Machine-learning estimates, not calculations

formula  method  remark  work of separation [J/m2]
P4/nmm SrTiN2(001)/Fm-3m xenon(100)  ML-predicted r2SCAN+rVV10  -  0.25
P63mc zinc oxide (10-10)/Fdd2 palladium tetrafluoride (010)  ML-predicted r2SCAN+rVV10  -  1.31
Im-3m vanadium(110)/R-3 Ba2BiSbO6(01-12)  ML-predicted r2SCAN+rVV10  this method failed a lab check: work of separation  1.57
Cmcm chromium monoboride (010)/I-4 Zr3Te(100)  ML-predicted r2SCAN+rVV10  -  3.99